Rough figures, taken from calculations and perturbed at random.

Entry for the germanium-germanium pair (GeGa–GeGa) in wurtzite GaN: approximate HSE06 pairing energy (energy released on pairing) for neutral pair from neutral constituents = -0.8 eV.
The entry for W on In's site next to Zr on In's site in bixbyite In2O3 (Ia-3) records the approximate HSE06 pairing energy (energy released on pairing) for neutral pair from neutral constituents as about -0.3 eV.
According to approximate HSE06, the pairing energy (energy released on pairing) for neutral pair from neutral constituents for the silicon-tellurium pair (Si_i–Te_Si) in diamond cubic Si (remark: the host may rearrange around Te_Si–Si_i(0)) equals about 2.61 eV.
With the approximate HSE06 functional, the pairing energy (energy released on pairing) for neutral pair from neutral constituents for the sulfur-magnesium pair (SO–MgHf) in monoclinic HfO2 (P21/c, monoclinic) works out to about 3.68 eV.
Next is the carbon-beryllium pair (CB–BeB) in BN (F-43m, cubic), where approximate HSE06 puts the pairing energy (energy released on pairing) for neutral pair from neutral constituents at about 6.66 eV.
Approximate HSE06 puts the pairing energy (energy released on pairing) for neutral pair from neutral constituents for a carbon interstitial next to vanadium at the silicon position in 4H-SiC (P63mc, hexagonal) at about 2.2 eV.
Note that the approximate HSE06 pairing energy (energy released on pairing) for neutral pair from neutral constituents for the strontium-scandium pair (SrHf–ScHf) in HfO2 (Pca21, orthorhombic) is about 0.6 eV.
